LaSc2Zn [#123]
functional: ML-r²SCAN
absorption cross section per particle volume (C_abs/V) for a small sphere immersed in water, 700 to 1350 nm: 4.90 μm²/μm³

Mn2WGe [#225]
functional: ML-r²SCAN
absorption cross section per particle volume (C_abs/V) for a small sphere immersed in water, 700 to 1350 nm: 1.94 μm²/μm³

LaPt2SnAs [#11]
functional: ML-r²SCAN
absorption cross section per particle volume (C_abs/V) for a small sphere immersed in water, 700 to 1350 nm: 7.14 μm²/μm³

NiTa2Ir2 [#139]
functional: ML-r²SCAN
absorption cross section per particle volume (C_abs/V) for a small sphere immersed in water, 700 to 1350 nm: 4.88 μm²/μm³

Mg6Pt2Ag [#71]
functional: ML-r²SCAN
absorption cross section per particle volume (C_abs/V) for a small sphere immersed in water, 700 to 1350 nm: 2.81 μm²/μm³

Y3Mg2In4 [#12]
functional: ML-r²SCAN
absorption cross section per particle volume (C_abs/V) for a small sphere immersed in water, 700 to 1350 nm: 5.90 μm²/μm³

Mg8Au2Ga [#8]
functional: ML-r²SCAN
absorption cross section per particle volume (C_abs/V) for a small sphere immersed in water, 700 to 1350 nm: 3.26 μm²/μm³

Sc3ZrAu4 [#166]
functional: ML-r²SCAN
absorption cross section per particle volume (C_abs/V) for a small sphere immersed in water, 700 to 1350 nm: 8.40 μm²/μm³

V5Al2C3 [R-3m]
functional: ML-r²SCAN
absorption cross section per particle volume (C_abs/V) for a small sphere immersed in water, 700 to 1350 nm: 5.79 μm²/μm³

Zr3MgPd12 [#123]
functional: ML-r²SCAN
absorption cross section per particle volume (C_abs/V) for a small sphere immersed in water, 700 to 1350 nm: 2.59 μm²/μm³

Y2Ho3Cu25Sn4Sb6 [#35]
functional: ML-r²SCAN
absorption cross section per particle volume (C_abs/V) for a small sphere immersed in water, 700 to 1350 nm: 4.57 μm²/μm³

Zr5CuAs6 [#12]
functional: ML-r²SCAN
absorption cross section per particle volume (C_abs/V) for a small sphere immersed in water, 700 to 1350 nm: 6.53 μm²/μm³

BaAuZn [#187]
functional: ML-r²SCAN
absorption cross section per particle volume (C_abs/V) for a small sphere immersed in water, 700 to 1350 nm: 6.95 μm²/μm³

chromium tetraboride [#160]
functional: ML-r²SCAN
absorption cross section per particle volume (C_abs/V) for a small sphere immersed in water, 700 to 1350 nm: 3.94 μm²/μm³

Hf2NiCu3 [#99]
functional: ML-r²SCAN
absorption cross section per particle volume (C_abs/V) for a small sphere immersed in water, 700 to 1350 nm: 5.16 μm²/μm³

Ta3Ti2W10 [#139]
functional: ML-r²SCAN
absorption cross section per particle volume (C_abs/V) for a small sphere immersed in water, 700 to 1350 nm: 4.67 μm²/μm³

BaCaPd3PtTl2In2 [#35]
functional: ML-r²SCAN
absorption cross section per particle volume (C_abs/V) for a small sphere immersed in water, 700 to 1350 nm: 4.89 μm²/μm³

Mg3Ge2Mo3PdPt [Cmmm]
functional: ML-r²SCAN
absorption cross section per particle volume (C_abs/V) for a small sphere immersed in water, 700 to 1350 nm: 4.25 μm²/μm³

Sc3GeTe2 [#71]
functional: ML-r²SCAN+rVV10
absorption cross section per particle volume (C_abs/V) for a small sphere immersed in water, 700 to 1350 nm: 6.32 μm²/μm³

MgSrLiAl2 [P-6m2]
functional: ML-r²SCAN
absorption cross section per particle volume (C_abs/V) for a small sphere immersed in water, 700 to 1350 nm: 6.05 μm²/μm³

ZrIrAu2Zn2 [#164]
functional: ML-r²SCAN
absorption cross section per particle volume (C_abs/V) for a small sphere immersed in water, 700 to 1350 nm: 5.10 μm²/μm³

Ba2Mg4PtGe3 [#115]
functional: ML-r²SCAN
absorption cross section per particle volume (C_abs/V) for a small sphere immersed in water, 700 to 1350 nm: 8.50 μm²/μm³

SrAgGa2Sn [#44]
functional: ML-r²SCAN
absorption cross section per particle volume (C_abs/V) for a small sphere immersed in water, 700 to 1350 nm: 5.83 μm²/μm³

SrZn6Ge6 [Immm]
functional: ML-r²SCAN
absorption cross section per particle volume (C_abs/V) for a small sphere immersed in water, 700 to 1350 nm: 2.89 μm²/μm³

MnPdGe [#46]
functional: ML-r²SCAN
absorption cross section per particle volume (C_abs/V) for a small sphere immersed in water, 700 to 1350 nm: 5.47 μm²/μm³

Y3Zn4Ga2 [#12]
functional: ML-r²SCAN
absorption cross section per particle volume (C_abs/V) for a small sphere immersed in water, 700 to 1350 nm: 6.12 μm²/μm³

ZnTe2Ir2Rh3S4 [#166]
functional: ML-r²SCAN+rVV10
absorption cross section per particle volume (C_abs/V) for a small sphere immersed in water, 700 to 1350 nm: 4.91 μm²/μm³

Sc9Be6Ga3Sn8Pd10Rh3 [#38]
functional: ML-r²SCAN
absorption cross section per particle volume (C_abs/V) for a small sphere immersed in water, 700 to 1350 nm: 5.29 μm²/μm³

Tb4Nb10Co6Ge6Pt3 [#69]
functional: ML-r²SCAN
absorption cross section per particle volume (C_abs/V) for a small sphere immersed in water, 700 to 1350 nm: 4.16 μm²/μm³

BaNi4As2 [#123]
functional: ML-r²SCAN
absorption cross section per particle volume (C_abs/V) for a small sphere immersed in water, 700 to 1350 nm: 6.83 μm²/μm³

Cu8Ga2Si [C2/m]
functional: ML-r²SCAN
absorption cross section per particle volume (C_abs/V) for a small sphere immersed in water, 700 to 1350 nm: 2.98 μm²/μm³

CuAuY2 [#83]
functional: ML-r²SCAN
absorption cross section per particle volume (C_abs/V) for a small sphere immersed in water, 700 to 1350 nm: 5.53 μm²/μm³